Estimates, from a fitted model

# ML-estimated band gap [eV]; ML-estimated electronic permittivity
KFeMo2O8 = 2.23, 3.72
Cs<sub>2</sub>SnBr<sub>0.82</sub>Cl<sub>5.18</sub> = 4.14, 2.81
Se<sub>1.7</sub>S<sub>0.3</sub>H<sub>3</sub> = 2.92, 3.89
Be<sub>2</sub>Ga<sub>2</sub>GeH<sub>2</sub>S<sub>8</sub> = 3.43, 4.79
Ga<sub>1.88</sub>Cu<sub>0.12</sub>O<sub>3</sub> = 4.08, 3.53
LiNb3(TeO6)2 = 3.54, 5.01
BiCaOS<sub>0.7</sub>Se<sub>0.3</sub> = 1.32, 8.1
K<sub>0.06</sub>Li<sub>0.94</sub>GaS<sub>2</sub> = 3.94, 4.43
thallium phosphide = 0.41, 14.6
BaHgSiS<sub>4</sub> = 3.36, 5.1
Ga0.796Al0.204As0.16Sb0.84 = 0.92, 12.9
Be<sub>4</sub>Sb<sub>3</sub> = 0.66, 14.4
Hg3(OI)2 = 2.21, 5.6
FePbS2 = 0.66, 10.0
CsTl0.84Cl2.91F0.09 = 2.51, 3.45
CsEuSe<sub>2</sub> = 1.59, 5.7
Li<sub>0.528</sub>Cu<sub>0.352</sub>Ag<sub>0.1</sub>InTe<sub>2</sub> = 1.19, 7.7
Eu<sub>2</sub>Zn<sub>0.7</sub>Cd<sub>0.3</sub>As<sub>2</sub> = 0.80, 11.6
Cs<sub>2</sub>SnBr<sub>2.3</sub>F<sub>3.7</sub> = 3.93, 2.46
Sr<sub>0.97</sub>Ca<sub>0.03</sub>F<sub>2</sub> = 10.80, 2.05
Zn3Sb6O10I (Pnma) = 2.86, 4.71
Ba4AlAgSe6 = 2.65, 5.4
CdSiAg2S4 = 2.72, 5.5
La5LuSe9 = 1.37, 8.2
ScGeS<sub>4</sub>Ag = 2.09, 6.6
GeSbSe<sub>3</sub> = 1.10, 13.2
Se<sub>2</sub>P<sub>2</sub>O<sub>9</sub> = 4.88, 3.33
Tl<sub>6</sub>SiSBr<sub>8</sub> = 2.65, 4.84
PrCa2ClO4 (P-1) = 3.60, 3.62
ErLu3S6 = 2.47, 6.0
Ce<sub>2</sub>ZrSe<sub>5</sub> (Pnma) = 1.00, 10.2
EuTl<sub>2</sub>SnSe<sub>4</sub> = 1.39, 8.6